Estimated by a model fitted to DFT

Calculations on Ge on Zr's site next to Si on O's site in monoclinic ZrO2 [P21/c] with ML-HSE06 (remark: shallow levels aren't counted) yield an ε(2+/0) − Ev of 3.26 eV.